Machine-learning estimates, not calculations

film of Ag (100) on In (001) | surrogate r2SCAN+rVV10 | interfacial work of separation: 1.7 J/m2
film of TmIn₃ (110) on SrGa₄O₇ (001) | surrogate r2SCAN+rVV10 (remark: this method failed a lab check: work of separation) | interfacial work of separation: 2.08 J/m2
film of Ag₃Sn (001) on LaTe (100) | surrogate r2SCAN+rVV10 | interfacial work of separation: 1.26 J/m2
film of LaZn (110) on NiB (010) | surrogate r2SCAN+rVV10 | interfacial work of separation: 2.86 J/m2